Estimates, from a fitted model

ML-estimated Poisson's ratio:
In0.95Al0.05 | 0.41
Zr2SiS | 0.25
Dy2BaCr2O7 | 0.26